Learned estimates of DFT results for known or invented materials (not simulated directly)

Formula & Symmetry & Theory & Remark & Result \\
\hline
YPt$_{6}$Ga & P4/mmm & ML-r2SCAN & - & shear modulus 66 GPa \\
ordered In$_{0.5}$Al$_{0.5}$N(100) & Pnn2 & ML-r²SCAN+rVV10 & - & VBM depth below vacuum 5.5 eV \\
interface of Al$_{0.6875}$Ga$_{0.3125}$As$_{0.5625}$P$_{0.4375}$ with AlP, (001) orientation, at the in-plane lattice constant of AlP & - & ML-HSE06 with spin–orbit coupling & this method failed a lab check & valence band offset of the first layer with respect to the second layer 0.6 eV \\
ThZr$_{5}$C$_{3}$N$_{3}$(10-1) & P2$_{1}$/m & ML-r2SCAN & - & surface energy 1.4 J m⁻² \\